Surrogate-model predictions

Task: estimate the estimated HSE06 result for Pt on Si's site next to Pt on Si's site in 3C-SiC (remark: shallow levels aren't counted).
Answer: +2/+1 level below the conduction band minimum 2.17 eV

Q: What does surrogate HSE06 give for a nearest-neighbor pair of interstitial Cl and La on the Ga site in wurtzite GaN?
A: The reaction energy gain for La_Ga(0) + Cl_i(+1) → La_Ga–Cl_i(+1) is 0.43 eV.

Q: What does ML-predicted HSE06 give for a Ga_O substitution paired with a Zr_Y substitution in cubic Y2O3 in Ia-3 (remark: shallow levels aren't counted)?
A: The E(+4/+2) − E_VBM is 2.34 eV.

Task: estimate the ML-HSE06 result for an extra Fe atom between lattice sites next to Al on the Hf sublattice in monoclinic HfO2.
Answer: energy lowering upon pairing, Al_Hf(-1) + Fe_i(+3) → Al_Hf–Fe_i(+2) 1.91 eV

Q: What does ML-predicted r2SCAN give for Cl on O moving with a neighbouring V_O [+3] in bixbyite Sc2O3?
A: The diffusion barrier is 1.83 eV.

Q: What does ML-HSE06 give for Li on Ti's site next to Si on Ti's site in antiferrodistortive SrTiO3?
A: The binding energy (positive if they attract) (Fermi level at the conduction band's bottom) is 0.07 eV.

Task: estimate the ML-predicted HSE06 result for W at a site normally held by Ga next to the As_i defect in zinc-blende GaAs.
Answer: binding energy of the 0 complex 1.54 eV

Task: estimate the surrogate HSE06 result for the S_As-V_As complex in cubic BAs in F-43m.
Answer: binding energy of the neutral pair 1.78 eV